| formula | symmetry | system | theory | remark | result |
|---|---|---|---|---|---|
| GaK3F6 | P21/c, #14 | - | ML-HSE06 | - | electronic part of the relative permittivity (εel) 1.92 |
| CdAlSbSe | R3m | (11-20) surface | ML-r2SCAN+rVV10 | - | surface energy 0.59 J/m2 |
| NbMg2LaN4 | P1, #1 | - | ML-r2SCAN | - | predicted E_gap 2.55 eV |
| amorphous Si77Zr23 oxynitride with 7% N | - | - | ML-r2SCAN+rVV10 | a learned potential made the glass | per-atom formation energy -2.94 eV per atom |
| amorphous germanium-silicon-selenium (8 at.% Ge, 45 at.% Si and 47 at.% Se) | - | - | ML-r2SCAN with HSE06's shift | a learned potential made the glass; this method failed a lab check | predicted optical band gap Eg from the Tauc plot 1.71 eV |
| MoN2 | Fd-3m, #227 | (110) facet | ML-r2SCAN | - | surface energy 0.98 J/m2 |
| IrTe2 contact to PdS2 monolayer | - | - | ML-r2SCAN+rVV10 | - | Wad (unrelaxed) 0.31 J/m2 |
| SnVNb14 | P4/mmm, #123 | (110) facet | an ML model of the study of adsorption in HSE06 (starting from r2SCAN's structures) | - | O adsorption energy (HSE06) -2.57 eV |
| W2V2NbSi10 | I4/mmm, #139 | (103) facet | ML-RPBE | - | CO adsorption energy using the revised PBE functional of Hammer, Hansen and Nørskov -1.50 eV |
| Zn7Bi22O40 | Cm | - | ML-r2SCAN+U | - | bulk modulus 55 GPa |
| Fm-3m SrO(100) on R-3m NaLuS2(10-14) | - | - | ML-r2SCAN+rVV10 with HSE06 band edges | - | valence band offset ΔEv (positive if lower in the substrate) -1.38 eV |
| Lu6Sn4Pb5O20 | I41/amd | - | ML-r2SCAN+rVV10 | - | effective mass of holes 2.58 m0 |
| AlB2-type YbSi2 (11-20)/rock-salt MgO (100) | - | - | ML-r2SCAN+rVV10 | this method failed a lab check | work of separation 0.68 J/m2 |
| orthorhombic KAs (010) with an orthorhombic Ca3SiO (110) overlayer | - | - | ML-r2SCAN+rVV10 with HSE06 band edges | - | valence band offset ΔEv (positive if lower in the substrate) 1.07 eV |
| SnCdAg2S4 | I-4, #82 | - | ML-DD-r2SCANH with spin-orbit coupling | - | predicted E_gap 1.65 eV |
| fcc Au (111)/monoclinic Nb2O5 (111) | - | - | ML-r2SCAN+rVV10 | this method failed a lab check | work of separation 0.61 J/m2 |
| amorphous Ge30Si17Te53 | - | - | ML-r2SCAN+rVV10 | a learned potential made the glass | per-atom formation energy 0.07 eV per atom |
| ScZr6Sn | P4/mmm | - | ML-r2SCAN | - | modulus of rigidity (G) 39.5 GPa |
| tetragonal Ta4N5 (100)/triclinic HfZrO4 (101) [baddeleyite (-101)] | - | - | ML-r2SCAN+rVV10 | this method failed a lab check | work of separation 2.22 J/m2 |
| thortveitite-type In2Si2O7 | - | neutral oxygen vacancy (V_O), O-rich | ML-HSE06 | - | formation energy 4.94 eV |
| Pr4InSn4HgSe8 | R3m | - | ML-r2SCAN | - | bulk modulus 41.4 GPa |
| bcc Na (100)/cubic Cs2O (111), fit 3 | - | - | ML-r2SCAN+rVV10 | this method failed a lab check | work of separation 0.12 J/m2 |
| Co (0001) bonded to Ta2C (01−12) | - | - | ML-r2SCAN+rVV10 | this method failed a lab check | work of separation 3.92 J/m2 |
| P42/mnm TiO2(100) on R-3m CaCN2(11-20) | - | - | ML-r2SCAN+rVV10 | this method failed a lab check | work of separation 0.79 J/m2 |
| Al3Sc (111) bonded to LiCl (001) | - | - | ML-r2SCAN+rVV10 with HSE06 band edges | - | electron injection barrier 3.82 eV |
| Mg3Ga6As8 | P3m1 | - | ML-r2SCAN | - | bulk modulus 63 GPa |
| MnZn3S4 | Cmcm, #63 | - | ML-r2SCAN | - | bulk modulus 72 GPa |
| Yb3Ge5 on top of In2AsP (001) | - | - | ML-r2SCAN | - | interfacial energy 0.18 J/m2 |
| olivine-type Mg2GeS4 | - | nitrogen substituting for sulfur (N_S) | ML-HSE06 | further charges may be stable | (0/−) thermodynamic transition level above the valence band edge 0.84 eV |
| Sc2Sb on top of 4H-SiC (000-1) | - | - | ML-r2SCAN with HSE06 band edges | this method failed a lab check | electron injection barrier 1.17 eV |
| Ga2MgIrSc4 | R-3m, #166 | - | ML-r2SCAN | - | ωp 2.80 eV |
| zinc-blende AlSb (110) covered by hexagonal VP (10-10) | - | - | ML-r2SCAN+rVV10 with HSE06 band edges | this method failed a lab check | electron injection barrier 0.91 eV |